Estimated by a model fitted to DFT

crystal & symmetry & case & theory & result \\
\hline
β-Si3N4 & - & Zn on the Si sublattice in the first coordination shell of one Fe atom in an interstitial position & ML-HSE06 & energy lowering upon pairing, Zn_Si(-2) + Fe_i(+1) → Zn_Si–Fe_i(-1) 1.88 eV \\
4H-SiC & - & nearest-neighbor pair of a Ni atom at an interstitial site and a F interstitial & ML-estimated HSE06 & energy gain upon F_i(+1) + Ni_i(+1) → F_i–Ni_i(+2) 0.39 eV \\
α-Al2O3 & - & lithium at an aluminum site next to interstitial hydrogen & surrogate HSE06 & energy gain upon Li_Al(-2) + H_i(-1) → Li_Al–H_i(-3) -0.65 eV \\
zinc-blende SiGe & - & Ga at a Si site next to Se replacing a Si atom, an ordered alloy & estimated HSE06 & binding energy (positive if they attract) (Ga_Si(-1) + Se_Si(+1) → Ga_Si–Se_Si(0)) 0.34 eV \\
Hf0.5Zr0.5O2 in hafnia's polar orthorhombic form, with Hf and Zr in alternate (001) planes & - & B_Hf-H_i pair & surrogate HSE06 & binding energy (positive if they attract) (B_Hf(-1) + H_i(+1) → B_Hf–H_i(0)) 1.3 eV \\
monoclinic ZrO2 & - & Ta substituting for Zr next to a C atom at an interstitial site & surrogate HSE06 & binding energy (positive if they attract) (between neutral defects) 1.61 eV \\
hexagonal BN & - & complex of silver substituting for boron and calcium at a boron site & ML-HSE06 & binding energy (positive if they attract) (Fermi level at the valence band's top) 1.44 eV \\
cubic Y2O3 & Ia-3 & Al occupying one Y site and an interstitial C atom on neighbouring sites & ML-estimated HSE06 & binding energy of the complex formed via Al_Y(0) + C_i(-2) → Al_Y–C_i(-2) 0.87 eV \\
polar orthorhombic HfO2 & - & C on O's site next to interstitial Na & ML-predicted HSE06 & charge-conserving binding energy for C_O(+2) + Na_i(+1) → C_O–Na_i(+3) -0.07 eV \\
β-Ga2O3 & - & complex of Cl at a site normally held by O and a single Li atom replacing Ga at nearest-neighbour separation & ML-predicted HSE06 & binding energy for Cl_O(+1) + Li_Ga(0) → Cl_O–Li_Ga(+1) 1.2 eV \\
antiferrodistortive SrTiO3 & - & Zn occupying one Sr site adjacent to C on the Sr sublattice & ML-estimated HSE06 & pair binding energy at total charge 0 0.46 eV \\
hexagonal La2O3 & P-3m1 & complex of a vacant La site and the Ag-on-La substitution at nearest-neighbour separation & surrogate HSE06 & pair binding energy (Ag_La(-2) + v_La(-1) → Ag_La–v_La(-3)) 0.38 eV \\
diamond cubic Si & Fd-3m & B replacing a Si atom next to Hf on the Si site & surrogate HSE06 & neutral binding energy 0.34 eV \\
alpha-GaN & - & In_Ga-K_i complex & ML-HSE06 & binding energy in the neutral charge state 0.08 eV \\
wurtzite AlN & P63mc & Al atom occupying a N site paired with Mn in place of one Al atom & ML-estimated HSE06 & fixed-charge binding energy (q = -2) 0.69 eV \\
alpha-Ge & - & substitutional Zn on the Ge site in the first coordination shell of Te occupying one Ge site & ML-predicted HSE06 & binding energy (Fermi level at mid-gap) 1.45 eV \\
rutile SnO2 & P42/mnm & Fe_Sn-Ta_Sn pair & surrogate HSE06 & energy lowering upon pairing, Fe_Sn(+1) + Ta_Sn(+1) → Fe_Sn–Ta_Sn(+2) -0.18 eV \\
MgO & Fm-3m & Be_Mg-S_O complex & ML-HSE06 & binding energy of the 0 complex 1.16 eV \\
zinc-blende GaAs & F-43m & La_Ga-La_Ga pair & ML-HSE06 & complex binding energy for total charge 0 -0.07 eV \\
α-quartz SiO2 & - & Sb on Si's site next to a vacancy of Si & surrogate HSE06 & binding energy of the pair in charge state -1 3.99 eV \\
wurtzite ZnO & - & oxygen in place of one zinc atom beside gallium in place of one zinc atom & ML-HSE06 & binding energy for all-neutral constituents 1.15 eV \\
cubic Sc2O3 & Ia-3 & H_i-Li_i complex & ML-HSE06 & complex binding energy for total charge 0 0.57 eV \\
crystalline InGaZnO4, with Ga and Zn ordered in rows & - & germanium atom occupying a zinc site next to a niobium atom occupying a zinc site & surrogate HSE06 & energy released by the reaction Ge_Zn(+2) + Nb_Zn(+3) → Ge_Zn–Nb_Zn(+5) -1.54 eV \\
zinc-blende GaSb & - & nearest-neighbour configuration of the N_i defect and interstitial N & ML-estimated HSE06 & energy gain upon N_i(-1) + N_i(+1) → N_i–N_i(0) 1.76 eV \\